Approximate values from a learned model for materials that may not exist

1. a-(Al2O3)0.316(ZnO)0.526(SrO)0.158: ML-r2SCAN+rVV10 (remark: a learned potential made the glass) density 4.08 g/cm³
2. monolayer MoSe2 on TiTe2: ML-r2SCAN+rVV10 unrelaxed work of separation 0.28 J/m²
3. RbIrO2 (C2/c), (010) surface, from the bulk band edges: ML-r²SCAN ionization energy 1.94 eV
4. hexagonal Rh3Hf (P-6m2), neutral missing Hf atom, hafnium-rich environment: ML-r²SCAN formation energy 5.00 eV